These calculated values have been blurred a little, so none is exact

According to approximate DFT-HSE06, B on Si's site next to P on Si's site in HfSiO4 [I41/amd] has a pair binding energy (B_Si• + P_Si• → (B_Si-P_Si)••, energy released on pairing) of -0.15 eV.